monoclinic ZrTe3(101) on a cubic CdSe(110) substrate | ML-r2SCAN+rVV10 with HSE06 band edges (remark: this method failed a lab check) | φBn: 0.26 eV
CuMo gate electrode on HfSiO4, with 4.5 O/nm² at the interface | ML-r2SCAN (remark: a learned potential made the glass; this method failed a lab check) | gate electrode EWF: 4.85 eV
Fe(110) on a fluorite-type CoSi2(110) substrate | ML-r2SCAN+rVV10 (remark: this method failed a lab check) | interfacial work of separation: 4.42 J/m^2
La2Cu2Ga2C (C2/m), (010)-oriented surface | ML-r2SCAN | work function Φ: 3.49 eV
Ta0.8Sn0.2O2.4/4H-SiC interface | ML-r2SCAN with hybrid band edges (remark: a learned potential made the glass; this method failed a lab check) | electron tunneling barrier: 0.23 eV
CdTe(110)/VRh3 interface | ML-r2SCAN with HSE06 band edges (remark: this method failed a lab check) | φBn: 0.10 eV
amorphous 91.9SiO2-5.4La2O3-2.7Ga2O3 (mol%) | an ML model of a learned potential | mass per unit volume: 2.64 g/cm3
CaLa5Zn6 (Pm-3m) | ML-r2SCAN | electrical resistivity at 300 K: 72 micro-ohm cm